# ML estimates for possibly hypothetical materials

The (01-12) surface of Mg2IrH7 (space group R-3m) was studied in ML-DFT-r2SCAN, where its surface energy γ equals 0.35 J/m2.

ordered AgIn0.5Ga0.5TeS (space group C2) was studied in ML-HSE06 with spin-orbit coupling where it matters, averaged at 300 K, over all directions, where its average effective mass of holes with the HSE06 hybrid functional equals 0.62 m_0.

Zr3Ag2B4 (space group R-3m) was studied in ML-DFT-PBEsol, where its resistivity ρ at 300 K equals 23.8 micro-ohm cm.

digallium tetrabromide (space group Pnna) was studied in ML-r2SCAN+rVV10, where its me* equals 0.89 m_0.

an In0.5625Al0.4375As0.5625P0.4375/InxGa1−xAs (x = 0.125) heterostructure, pseudomorphic on InP(001) was studied in ML-HSE06+SOC (remark: this method failed a lab check), where its valence band lineup (In0.5625Al0.4375As0.5625P0.4375 measured from In0.125Ga0.875As) equals -0.50 eV.

monolayer PdS2 on Ni(111) was studied in ML-r2SCAN+rVV10, where its unrelaxed work of separation W_sep equals 2.01 J/m2.

Within ML-DFT-r2SCAN, CaLaAu2 (space group Pbcm) is found to have a predicted VBM–CBM gap of 0.00 eV.

Within ML-DFT-r2SCAN, Ca2(Tl2O4)I2·2H2O (space group C2/m) (remark: without LO-TO splitting) is found to have a top zone-centre optical mode of 3775 cm^-1.

Within ML-DFT-HSE06, Cd4SiTe6 (space group P213) is found to have a predicted VBM–CBM gap of 1.73 eV.

Ta2MoO6 (space group P2/c) was studied in ML-r2SCAN+U (remark: without LO-TO splitting), where its top zone-centre optical mode equals 801 cm^-1.

a-Ni56La44 was studied in ML-DFT-r2SCAN (remark: a learned potential made the glass; the modulus is about 15% above a fully relaxed glass's), where its Young's modulus (Y) equals 40.8 GPa.

Within ML-DFT-r2SCAN, a dilute Ta solute in iridium (space group Fm-3m) is found to have a heat of solution with respect to the pure elemental solute of -2.35 eV.

Within ML-DFT-r2SCAN, Ba2PdPt4Ge3 (space group P-4m2) is found to have a free-carrier plasma frequency of 4.05 eV.

Within ML-r2SCAN+rVV10 with HSE06 band edges, W2C (010) deposited on hexagonal BN (0001) (remark: this method failed a lab check) is found to have a Schottky barrier height for electrons of 2.50 eV.

The (101) surface of CuTe2 (space group C2/m) was studied in ML-r2SCAN+rVV10, where its vacuum work function equals 4.92 eV.

Within ML-DFT-HSE06, CeTi2O6 (space group C2/m) is found to have a predicted VBM–CBM gap of 3.44 eV.

Within ML-r2SCAN with HSE06's shift, non-crystalline Se73Ga20Ge7 (remark: a learned potential made the glass; this method failed a lab check) is found to have a predicted E_Tauc of 1.45 eV.

BaHg4S5 (space group I-4) was studied in ML-DFT-r2SCAN, where its ε_elec from r2SCAN equals 7.71.

SrAgIn2 (space group Cmcm) was studied in ML-DFT-r2SCAN, where its resistivity ρ at 300 K equals 21.8 micro-ohm cm.

Cu8Ga7AsO16 (space group C2/m) was studied in ML-DFT-HSE06, where its predicted VBM–CBM gap equals 2.27 eV.

Zn2FeSnS4 (space group I-42m) was studied in ML-DFT-r2SCAN, where its hole effective mass mh* equals 3.21 m_0.

P63/mmc SrAgP(10-12) on Fd-3m Lu2Ti2O7(110) was studied in ML-r2SCAN+rVV10 (remark: this method failed a lab check), where its W_sep equals 0.94 J/m2.

The (111) surface plane of LaTiRe4 (space group F-43m) was studied in ML-DFT-r2SCAN, where its surface energy γ equals 1.91 J/m2.

CaHf8Sn7S24 (space group P-1) was studied in ML-r2SCAN+rVV10, where its hole effective mass mh* equals 1.16 m_0.

Within an ML model of the study of adsorption in HSE06 (starting from r2SCAN's structures), the (041) surface plane of Zr3InC (space group Cmcm) is found to have a hybrid-DFT (HSE06) adsorption energy for *S of -3.57 eV.

Within ML-DFT-r2SCAN, Ac3Sn6Ge2P4Rh10 (space group P4/nmm) is found to have a heat of formation of -0.81 eV per atom.

Ni2Fe3CrS8 (space group C2/m) was studied in ML-r2SCAN+U, where its shear modulus equals 40.4 GPa.

Within ML-r2SCAN+rVV10, Sr6TeSe5 (space group C2/m) is found to have a me* of 0.38 m_0.

WZr14Zn (space group P4/mmm) was studied in ML-DFT-r2SCAN, where its free-carrier plasma frequency equals 3.52 eV.

Within ML-DFT-r2SCAN, BaIn2O4 (space group P-6m2) is found to have a shear modulus of 48.3 GPa.

ordered BaCd7.5Hg1.5Se10 (space group P-43m) was studied in ML-r2SCAN0, where its static dielectric constant ε0 equals 11.6.

Within ML-DFT-r2SCAN, the (10-10) surface plane of La3FeBi (space group P63/mmc) is found to have a vacuum work function of 3.05 eV.